Within ML-DFT (r2SCAN), SrCuZn14 [P-1] is found to have a v_F,rms of 8 ×10⁵ m/s. Within ML-DFT (r2SCAN), CaZr8 [I4/mmm] is found to have a total solar absorptance of an opaque surface of 37 %. Within ML-DFT (r2SCAN), Ca3Sn2Ga9 [Immm] is found to have a daylight transmittance of a 10 nm film of 15 %. Within ML-r2SCAN+U shifted to the HSE06 gap, Ba3Al4VO10 [I4/mmm] is found to have an α at 589 nm (direct transitions only) of 0 per μm. Within ML-DFT (r2SCAN), the Ni-Pt-Ga compound NiPtGa [#62] is found to have a figure of merit ρλ along the optimal transport axis of 10 ×10⁻¹⁶ Ω m². Within ML-DFT (r2SCAN), Be2B2O5 [#15] is found to have a volume of 7.6 Å^3/atom. Zn2V2O7 [C2/m] was studied in ML-DFT (r2SCAN), where its predicted dE_g/d ln V equals 2.2 eV. the Sr-Ni-Ga compound SrNiGa2 [#63] was studied in ML-DFT (r2SCAN), where its absorptive part of the interband relative permittivity at 3 eV equals 10. CrPbS2O8 [#12] was studied in ML-r2SCAN+U, where its single-crystal elastic constant C11 equals 95 GPa. Within ML-r2SCAN+rVV10 shifted to the HSE06 gap, the francium cesium cobalt telluride Fr7CsCo4Te8 [#72] is found to have a c-axis refractive index at 589 nm of 2.5. Within ML-r2SCAN+rVV10, the Y-Sc-Th compound YScTh2 [#164] is found to have an absorptive part of the interband relative permittivity at 1 eV of 49. Within ML-r2SCAN+rVV10, V(110) bonded to olivine-type Mg2SiO4(100) (remark: this method failed a lab check) is found to have a wetting angle of 121 degrees. the Ba-Ni-Pd-Mg compound BaNiPdMg [#160] was studied in ML-DFT (r2SCAN), where its E_coh with spin-orbit coupling equals 3.4 eV/atom. CaNi4In6 [I-42m] was studied in ML-DFT (r2SCAN), where its v_F,rms equals 2.8 ×10⁵ m/s. Within ML-DFT (r2SCAN), the chromium germanide Cr5Ge3 [#193] is found to have a ρλ along the worst axis of 37 ×10⁻¹⁶ Ω m². Within ML-r2SCAN+rVV10 shifted to the HSE06 gap, HfTeS [#36] is found to have an ideal solar cell efficiency for a 0.5 μm thick absorber with direct absorption only of 12 %. Within ML-DFT (r2SCAN), the barium calcium zinc telluride Ba3Ca20Zn16Te [#202] is found to have a dip reflectivity R_dip of 49 %. Within ML-DFT (r2SCAN), Rh2PdCa8Sr3Ba2 [#12] is found to have a dip reflectivity R_dip of 44 %. Within ML-r2SCAN+rVV10, Na3SmSb2 [Ia-3] is found to have a largest phonon band gap of 4 cm^-1. Within ML-DFT (r2SCAN), the Sr-Pt-Sn-In compound SrPtSn2In [#107] is found to have a single-crystal elastic constant C12 of 45 GPa. Within ML-DFT (r2SCAN), the Mg-Zn-Ga compound MgZn10Ga2 [#69] is found to have a v_F,rms of 10 ×10⁵ m/s. NbK2O3F [#107] was studied in ML-DFT (r2SCAN), where its predicted minimum direct band gap with spin-orbit coupling equals 3.1 eV. GaPSe2O2 [#1] was studied in ML-hybrid DFT (HSE06), where its index of refraction (n) equals 2.1. Within ML-DFT (r2SCAN), Pt12Pd4AlTi3Y20 [#123] is found to have a longitudinal speed of sound of 4.0 km/s. Within ML-r2SCAN+rVV10, Te2YZrSb4 [#10] is found to have a real dielectric function ε_1(633 nm) of 5. Hg4TlY3Cs4Se12 [#44] was studied in ML-r2SCAN+rVV10 shifted to the HSE06 gap, where its n at 589 nm equals 2.9. Within ML-DFT (r2SCAN), the Zr-Ag-Cu compound Zr2AgCu [#11] is found to have a single-crystal elastic constant C44 of 53 GPa. Within ML-r2SCAN with HSE06 band edges, a Mg_Ga center in ordered In0.25Ga0.75P [#215] (remark: further charges may be stable) is found to have a trap depth E_c − E_t (0/-) of 2.0 eV. the Y-Al-Ir-Ru compound Y5Al2IrRu3 [#139] was studied in ML-DFT (r2SCAN), where its current spin polarization equals 7 %. Within ML-r2SCAN+U, Sm2TiO5 [C2/c] is found to have a specific heat at constant volume at 298 K of 0.37 J/(g K). RhPt6Mg [P4/mmm] was studied in ML-DFT (r2SCAN), where its shear sound velocity equals 2.2 km/s. Ho5Si3B [#49] was studied in ML-DFT (r2SCAN), where its mean sound speed equals 2.9 km/s.